Estimates, from a fitted model

For each compound: ML-estimated thermal conductivity [W/mK]; ML-estimated volume per atom [Å^3]; ML-estimated modulus of compression [gigapascals]
tin mercury arsenide SnHgAs2, 2.86 28 60
Li8S6Si, 2.79 16.7 40.6
I10K4OTe2, 0.330 40 12.5
dysprosium tantalum niobium oxide Dy3Ta0.05Nb0.95O7, 0.98 13.2 140
Ti5.108Al0.5453Ge2.165Au0.1817, 7.1 16.3 131
potassium palladium selenide K2Pd3Se2, 8.9 24 38.4
AlS2Tl, 1.05 24 33.2
Cu4GeN4, 5.6 11.7 126